# A fitted model's guesses for possibly hypothetical materials

R-3m RbErO2(0001) on P4mm BaTiO3(100)
functional: ML-r2SCAN+rVV10 with HSE06 band edges
remark: 4f levels left out
valence band step from BaTiO<sub>3</sub> to RbErO<sub>2</sub>: 2.5 eV